Estimates from a network trained on simulations for possibly hypothetical materials

β-Al1.5In0.25Ga0.25O3/β-Al1.25In0.5Ga0.25O3 on β-Ga2O3(010) by an ML model of a dielectric-dependent hybrid+SOC (remark: this method failed a lab check) => valence band step from β-Al1.25In0.5Ga0.25O3 to β-Al1.5In0.25Ga0.25O3 0.0 eV
SrHfO3/La0.5Y0.5LuO3 heterojunction (substrate: CaZrO3(001)) by an ML model of a dielectric-dependent hybrid+SOC (remark: this method failed a lab check) => valence band step from La0.5Y0.5LuO3 to SrHfO3 -1.0 eV
β-In0.5Ga1.5O3/β-Al0.5In0.25Ga1.25O3 on β-Al0.25In0.5Ga1.25O3(010) by an ML model of a dielectric-dependent hybrid+SOC (remark: this method failed a lab check) => valence band step from β-Al0.5In0.25Ga1.25O3 to β-In0.5Ga1.5O3 -0.1 eV
β-Al1.5In0.25Ga0.25O3/β-Al0.25In0.25Ga1.5O3 heterojunction (substrate: β-Al0.5Ga1.5O3(010)) by an ML model of a dielectric-dependent hybrid+SOC (remark: this method failed a lab check) => valence band step from β-Al0.25In0.25Ga1.5O3 to β-Al1.5In0.25Ga0.25O3 -0.2 eV
Y0.5Bi0.5ScO3/Ba0.5Ca0.5SnO3 on KTaO3(001) by an ML model of a dielectric-dependent hybrid+SOC (remark: this method failed a lab check) => valence band step from Ba0.5Ca0.5SnO3 to Y0.5Bi0.5ScO3 1.8 eV
LaSc0.75In0.25O3/PbZrO3 on K0.5Na0.5TaO3(001) by an ML model of a dielectric-dependent hybrid+SOC (remark: this method failed a lab check) => valence band step from PbZrO3 to LaSc0.75In0.25O3 -0.8 eV
β-Al0.75In0.5Ga0.75O3/β-In2O3 heterojunction (substrate: β-Al0.25In0.25Ga1.5O3(010)) by an ML model of a dielectric-dependent hybrid+SOC (remark: this method failed a lab check) => valence band step from β-In2O3 to β-Al0.75In0.5Ga0.75O3 -0.2 eV
β-Al0.5Ga1.5O3/β-Al0.5In0.5GaO3 heterojunction (substrate: β-Al0.75Ga1.25O3(010)) by an ML model of a dielectric-dependent hybrid+SOC (remark: this method failed a lab check) => valence band step from β-Al0.5In0.5GaO3 to β-Al0.5Ga1.5O3 -0.2 eV